Surrogate-model predictions for possibly hypothetical materials (not simulated directly).

| crystal | space group | case | functional | remark | result |
|---|---|---|---|---|---|
| Mg₃Ho | Pm-3m, No. 221 | - | ML-r²SCAN | without LO-TO splitting | highest optical phonon frequency at Γ 243 cm⁻¹ |
| ZnV₂O₆ (zinc metavanadate) | R3m, No. 160 | Si_{V} center | ML-DD-RSH-CAM | further charges may be stable | acceptor ionization energy (0/−) 2.02 eV |
| AuTb₂Sb₄ | P-4m2, No. 115 | - | ML-HSE | 4f levels left out | estimated energy gap 0.00 eV |
| SnScP2Se6 | P-31c | interstitial H, in the growth that favours it most | ML-r²SCAN+rVV10 with HSE06 band edges | further charges may be stable | ΔHf (EF = E_VBM + Eg/2) 1.23 eV |
| Bi₂MgTiO₆ (bismuth magnesium titanate) | Pc, No. 7 | - | ML-r²SCAN+rVV10 | - | electron effective mass m* 0.78 m_e |
| ZrAlFe2 | P3112 | (2-1-14) surface | ML-r²SCAN | - | vacuum work function 3.87 eV |
| In₃AgZr₄ | I4/mmm, No. 139 | - | ML-r²SCAN | - | estimated energy gap 0.00 eV |
| In₀.₀₆₂₅Al₀.₅Ga₀.₄₃₇₅As–GaAs₀.₉₃₇₅P₀.₀₆₂₅ heterointerface, (001) orientation, at the in-plane lattice constant of GaAs | - | - | ML-HSE06+SOC | this method failed a lab check | conduction band lineup (GaAs₀.₉₃₇₅P₀.₀₆₂₅ measured from In₀.₀₆₂₅Al₀.₅Ga₀.₄₃₇₅As) -0.31 eV |